1. Ag5Zn2Pd2 (space group P-1): ML-r2SCAN meta-GGA Im(ε) at 633 nm 8.4
2. monoclinic Be5Bi (space group C2/m): ML-r2SCAN meta-GGA Im(ε) at 633 nm 21.8
3. orthorhombic NbPt3Si4 (space group Pnma): ML-r2SCAN meta-GGA Im(ε) at 633 nm 16.8
4. monoclinic Y3Ga2Si4 (space group C2/m): ML-r2SCAN meta-GGA Im(ε) at 633 nm 21.4
5. tetragonal Y2In8Co4BiAu (space group I4mm): ML-r2SCAN meta-GGA Im(ε) at 633 nm 24.8
6. monoclinic Ba3La3AlInSi2 (space group C2/m): ML-r2SCAN meta-GGA Im(ε) at 633 nm 16.1
7. HfNb2Ge3Pt (space group R-3m): ML-r2SCAN meta-GGA Im(ε) at 633 nm 22.4
8. orthorhombic Ca2La2Al3Sn3Au2 (space group Amm2): ML-r2SCAN meta-GGA Im(ε) at 633 nm 23.7
9. tetragonal Zr4FeAg3 (space group I4/mmm): ML-r2SCAN meta-GGA Im(ε) at 633 nm 14.9
10. tetragonal Ca2Au4AlBi3 (space group P-4m2): ML-r2SCAN meta-GGA Im(ε) at 633 nm 21.9
11. orthorhombic Pt9Ga2Sb (space group Amm2): ML-r2SCAN meta-GGA Im(ε) at 633 nm 34.9
12. Zr3Pt2Si9 (space group Immm): ML-r2SCAN meta-GGA Im(ε) at 633 nm 26.3
13. trigonal Ba2YTe3 (space group P-3m1): ML-r2SCAN+rVV10 Im(ε) at 633 nm 0.1
14. rhombohedral CuAu3As6 (space group R3): ML-r2SCAN meta-GGA Im(ε) at 633 nm 24.1
15. orthorhombic Ta5NiAgRh3 (space group Pnma): ML-r2SCAN meta-GGA Im(ε) at 633 nm 23.8
16. tetragonal SrAl3As (space group I4mm): ML-r2SCAN meta-GGA Im(ε) at 633 nm 21.1